Estimated by a model fitted to DFT

| Formula | Space group | Case | Functional | Result |
|---|---|---|---|---|
| orthorhombic YF3 | - | vacancy-mediated S_F (V_F partner) with charge -2 | ML-r2SCAN | kinetic barrier to long-range diffusion 1.99 eV |
| hafnon, HfSiO4 | - | interstitial I carrying total charge +1 | ML-estimated r2SCAN | hopping barrier for long-range diffusion 0.29 eV |
| AlAs | - | interstitial Zn atoms with charge +2, zinc-blende | ML-predicted HSE06 | migration barrier 0.55 eV |
| Al2O3 | R-3c | interstitial Ru [+3], corundum | surrogate HSE06 | migration energy 4.05 eV |
| polar orthorhombic HfO2 | - | I_O–V_O pair with charge +1 | surrogate r2SCAN | long-range migration barrier 3.02 eV |
| zinc-blende GaP | - | Mn_i(0) | ML-predicted r2SCAN | migration barrier 0.58 eV |
| ZnTe | F-43m | vacancy-mediated Ge diffusion, zinc-blende, on Zn's site, paired with a vacancy of Zn, charge -2 | surrogate r2SCAN | migration enthalpy 1.48 eV |
| silicon | - | vacancy-mediated Pd_Si (V_Si partner) [-2] | estimated HSE06 | migration barrier 1.49 eV |
| SiGe | - | Re atom at an interstitial site, q = 0, ordered zinc-blende | ML-predicted r2SCAN | migration barrier 1.33 eV |
| CdTe | - | interstitial Ta atoms in charge state +2, zinc-blende | surrogate r2SCAN | migration barrier 1.29 eV |
| BAs | F-43m | mobile interstitial Hf in the 0 charge state, zinc-blende | ML-estimated HSE06 | migration enthalpy 2.61 eV |
| cubic BN | - | +2 state of mobile interstitial Sr | ML-estimated r2SCAN | migration barrier 2.14 eV |